In place of calculations or measurements, all entries below give a machine-learned model's estimate of what the named method would yield. Some random noise has been added.

The ML-estimated r2SCAN prediction for the segregation energy (best interface site versus semiconductor bulk, negative values favour pile-up) of an extra W atom between lattice sites at the boundary between Si(110) and a film of Ga (α-gallium) (remark: an idealized interface) is about -2.3 eV.
The ML-estimated r2SCAN number for the segregation energy (minimum dopant energy over interface sites minus its energy within the semiconductor) of an extra Pt atom between lattice sites at the interface that Si(001) forms with La (fcc) (remark: an idealized interface) is -2.8 eV.
The entry for the TiN(001)/WB(112) (α-MoB type) boundary decorated with a sheet density of 6.5e14 N atoms per cm² (remark: this method has passed no lab check, and failed one on pairs that react) records the ML-estimated r2SCAN+rVV10 work of separation (relaxed, with the impurity staying on whichever surface gives the lower energy) as 1.7 J m⁻².
Based on ML-estimated r2SCAN+rVV10, the relaxed work of adhesion for the Ni(001)/HfO$_{2}$(001) (baddeleyite structure) interface with 11.4 O atoms per square nanometre (remark: this method failed a lab check: a work of adhesion's change between two substrates) is estimated at 0.6 J m⁻².
